{"formula": "AgAu2Zn2 intermetallic", "sg": "C2/m", "case": "(001) surface", "xc": "ML-DFT (r2SCAN)", "Ead of H using r²SCAN [eV]": 0.24}